A fitted model's guesses for known or invented materials.

Formula & Space group & System & Functional & Ionization potential (IP) [eV] \\
\hline
SbAsO$_{4}$ & P2$_{1}$/m, #11 & (101) surface, from the bulk band edges & ML-HSE & 7.32 \\
SrRuO3 & Cmcm & (041) surface, from the bulk band edges & ML-HSE & 5.06 \\
MnSrGdBiO$_{6}$ & P$\bar{1}$, #2 & (1$\bar{1}$2) surface, from the bulk band edges & ML-r²SCAN & 5.09 \\
Sr$_{2}$MnGe$_{2}$O$_{7}$ & P$\bar{4}$2$_{1}$m, #113 & (110) surface, from the bulk band edges & ML-HSE & 5.38 \\